Machine-learning estimates, not calculations

{"compound": "Ta₃B₂(110)/SrZnO₂(001)", "method": "ML-estimated r2SCAN+rVV10", "remark": "this method failed a lab check: work of separation", "interface separation energy [J/m2]": 2.75}
{"compound": "Ti₃AlC(100)/Ba₂NF(10-14)", "method": "ML-estimated r2SCAN+rVV10", "remark": "this method failed a lab check: work of separation", "interface separation energy [J/m2]": 1.92}
{"compound": "V(100)/CaTe(100)", "method": "ML-estimated r2SCAN+rVV10", "remark": "this method failed a lab check: work of separation", "interface separation energy [J/m2]": 1.08}
{"compound": "CdTe(100)/Sc₂Se₃(001)", "method": "ML-estimated r2SCAN+rVV10", "interface separation energy [J/m2]": 0.47}
{"compound": "MnGa(001)/Nb₄O₅(100)", "method": "ML-estimated r2SCAN+rVV10", "interface separation energy [J/m2]": 3.26}
{"compound": "CaAg(010)/Li₃Sb(111)", "method": "ML-estimated r2SCAN+rVV10", "remark": "this method failed a lab check: work of separation", "interface separation energy [J/m2]": 0.92}
{"compound": "Cu(110)/PdTe(10-10)", "method": "ML-estimated r2SCAN+rVV10", "interface separation energy [J/m2]": 1.83}
{"compound": "Y(0001) on TiO2(001) (brookite structure)", "method": "ML-estimated r2SCAN+rVV10", "remark": "this method failed a lab check: a work of adhesion's change between two substrates", "work of interfacial separation per unit area [J/m2]": 2.81}
{"compound": "AlTi₄N₃(0001)/PtP₂(100)", "method": "ML-estimated r2SCAN+rVV10", "remark": "this method failed a lab check: work of separation", "interface separation energy [J/m2]": 4.5}
{"compound": "cubic LaAlO₃(110)/CaNb₂O₆(010)", "method": "ML-estimated r2SCAN+rVV10", "interface separation energy [J/m2]": 1.93}
{"compound": "CoPt(101)/RhSi(110)", "method": "ML-estimated r2SCAN+rVV10", "interface separation energy [J/m2]": 3.47}
{"compound": "Zr₅Ge₃(10-10)/SrSnO₃(001)", "method": "ML-estimated r2SCAN+rVV10", "remark": "this method failed a lab check: work of separation", "interface separation energy [J/m2]": 4.18}
{"compound": "BaNb₄O₆(001)/PaAs(100)", "method": "ML-estimated r2SCAN+rVV10", "interface separation energy [J/m2]": 2.18}
{"compound": "LuMg(110)/TiRu(111)", "method": "ML-estimated r2SCAN+rVV10", "interface separation energy [J/m2]": 3.81}
{"compound": "I4/mmm CaO2(001) on I41/a CaMoO4(001)", "method": "ML-estimated r2SCAN+rVV10", "interface separation energy [J/m2]": 0.52}
{"compound": "CoSi₂(111)/Ga₂Te₅(121)", "method": "ML-estimated r2SCAN+rVV10", "remark": "this method failed a lab check: work of separation", "interface separation energy [J/m2]": 1.16}
{"compound": "TlAgTe(100)/La₂O₂Te(101)", "method": "ML-estimated r2SCAN+rVV10", "interface separation energy [J/m2]": 0.61}
{"compound": "Nb(111)/Ru₅Si₃(100)", "method": "ML-estimated r2SCAN+rVV10", "interface separation energy [J/m2]": 5.45}
{"compound": "Pm-3m NiAl(110) on P63/mcm Hf5Ge3(10-11)", "method": "ML-estimated r2SCAN+rVV10", "interface separation energy [J/m2]": 2.94}
{"compound": "CoAl(100)/Pd(111)", "method": "ML-estimated r2SCAN+rVV10", "interface separation energy [J/m2]": 4.77}
{"compound": "Gd₂BiO₂(001)/KZnF₃(110)", "method": "ML-estimated r2SCAN+rVV10", "remark": "this method failed a lab check: work of separation", "interface separation energy [J/m2]": 2.07}
{"compound": "Ga(010) on TiN(110) (rock salt structure)", "method": "ML-estimated r2SCAN+rVV10", "remark": "this method has passed no lab check, and failed one on pairs that react", "work of interfacial separation per unit area [J/m2]": 2.27}
{"compound": "ZrS₂(0001)/ZnCl₂(100)", "method": "ML-estimated r2SCAN+rVV10", "interface separation energy [J/m2]": 0.35}
{"compound": "TaIrTe₄(001)/MoB₂(10-14)", "method": "ML-estimated r2SCAN+rVV10", "interface separation energy [J/m2]": 0.87}